Predictions of a model fitted to DFT for known or invented materials.

We ran ML-HSE06 + SOC on the Al0.625Ga0.375As0.375P0.625/Ga0.75Al0.25P interface, pseudomorphic on GaAs(001) (remark: this method failed a lab check) and found that its hole barrier from the first layer into the second is -0.11 eV. When the Mg0.8125Hg0.1875Te/Cd0.4375Hg0.5625Te interface, pseudomorphic on CdTe(001) is calculated with ML-HSE06 + SOC (remark: this method failed a lab check), the hole barrier from the first layer into the second is -0.67 eV. We ran ML-HSE06 + SOC on the Ga0.5In0.5As/Al0.625In0.375P interface, pseudomorphic on AlAs(001) (remark: this method failed a lab check) and found that its hole barrier from the first layer into the second is 0.94 eV. We ran ML-HSE06 + SOC on GaSb/GaAs0.75P0.25 on In0.125Al0.875Sb(001) (remark: this method failed a lab check) and found that its hole barrier from the first layer into the second is 0.20 eV.